C4H12F4FeP (P63mc)
functional: ML-r2SCAN+rVV10
electron effective mass m*: 29 m_e